SrCdAsH (space group P6₃mc, #186), T = 300 K by ML-r2SCAN -> median relaxation time of heat-carrying phonons 12.8 ps